Estimates, from a fitted model

ML-estimated room-temperature thermal conductivity [W m⁻¹ K⁻¹]
SnMgP2: 7.8
SnS5: 2.16
Cl0.97Cs2I5.03Sn: 0.387
BiK9Te6: 0.65
CMo3: 34.4
Se2Tl0.92K0.08Yb: 0.91
SbS4Ag3: 0.487
GaGeTe3: 1.04